{"formula": "monoclinic Ba2Hg3MoO12", "sg": "Cm", "xc": "ML-r²SCAN+rVV10 shifted to the HSE06 gap", "n(589 nm)": 2.17}
{"formula": "monoclinic Hg2CdTe3", "sg": "Cc", "xc": "ML-r²SCAN shifted to the HSE06 gap", "n(589 nm)": 3.46}
{"formula": "orthorhombic Bi3ZrTaO9", "sg": "Pnma", "xc": "ML-r²SCAN shifted to the HSE06 gap + SOC", "n(589 nm)": 2.52}
{"formula": "monoclinic AgPF5", "sg": "C2/c", "xc": "ML-r²SCAN+U shifted to the HSE06 gap", "n(589 nm)": 1.56}
{"formula": "trigonal SrMgCoF6", "sg": "P-31c", "xc": "ML-r²SCAN+U shifted to the HSE06 gap", "n(589 nm)": 1.43}
{"formula": "C26H20CoN10Sn2", "sg": "C2/m", "xc": "ML-r²SCAN+rVV10 shifted to the HSE06 gap", "n(589 nm)": 1.80}
{"formula": "monoclinic In3SbSe6", "sg": "P2_1/m", "xc": "ML-r²SCAN+rVV10 shifted to the HSE06 gap", "n(589 nm)": 4.12}
{"formula": "orthorhombic CsLiHgS2", "sg": "Cmme", "xc": "ML-r²SCAN+rVV10 shifted to the HSE06 gap", "n(589 nm)": 2.21}
{"formula": "triclinic SrNiZn(PO4)2", "sg": "P-1", "xc": "ML-r²SCAN shifted to the HSE06 gap", "n(589 nm)": 1.72}
{"formula": "monoclinic LiBaPuO5", "sg": "C2/c", "xc": "ML-r²SCAN+U shifted to the HSE06 gap", "n(589 nm)": 2.17}
{"formula": "trigonal Fr3H2Cl", "sg": "P-3m1", "xc": "ML-r²SCAN+rVV10 shifted to the HSE06 gap", "n(589 nm)": 1.77}
{"formula": "rhombohedral KTlBr4", "sg": "R3c", "xc": "ML-r²SCAN+rVV10 shifted to the HSE06 gap", "n(589 nm)": 2.04}
{"formula": "monoclinic Ag2HgGeO3Se", "sg": "Cm", "xc": "ML-r²SCAN+rVV10 shifted to the HSE06 gap", "n(589 nm)": 2.63}
{"formula": "triclinic C6H13I2NO2PtS", "sg": "P-1", "xc": "ML-r²SCAN+rVV10 shifted to the HSE06 gap", "n(589 nm)": 1.97}
{"formula": "monoclinic ordered Sr2TaAl0.5Ga0.5Te6", "sg": "C2/c", "xc": "ML-r²SCAN+U shifted to the HSE06 gap", "n(589 nm)": 3.44}
{"formula": "monoclinic Sr2LaReO6", "sg": "P2_1/c", "xc": "ML-r²SCAN shifted to the HSE06 gap", "n(589 nm)": 1.87}
{"formula": "monoclinic C18H20N6O10", "sg": "C2", "xc": "ML-r²SCAN+rVV10 shifted to the HSE06 gap", "n(589 nm)": 1.94}
{"formula": "tetragonal Rb2Zn2O3", "sg": "P4_32_12", "xc": "ML-r²SCAN shifted to the HSE06 gap", "n(589 nm)": 1.86}
{"formula": "rhombohedral CsZnAs3O9", "sg": "R3", "xc": "ML-r²SCAN shifted to the HSE06 gap", "n(589 nm)": 1.75}
{"formula": "monoclinic ordered Mg1.5Zn0.5CuF6", "sg": "C2/c", "xc": "ML-r²SCAN+U shifted to the HSE06 gap", "n(589 nm)": 1.43}
{"formula": "orthorhombic cesium tetrachlorogallate (CsGaCl4)", "sg": "Pnma", "xc": "ML-r²SCAN+rVV10 shifted to the HSE06 gap", "n(589 nm)": 1.67}
{"formula": "Ac2ZnMnO6", "sg": "P21", "xc": "ML-r²SCAN+U shifted to the HSE06 gap", "n(589 nm)": 2.37}
{"formula": "monoclinic NiGa2Se4", "sg": "C2", "xc": "ML-r²SCAN shifted to the HSE06 gap", "n(589 nm)": 3.17}
{"formula": "Zn2TaN3", "sg": "Cmc21", "xc": "ML-r²SCAN shifted to the HSE06 gap", "n(589 nm)": 2.52}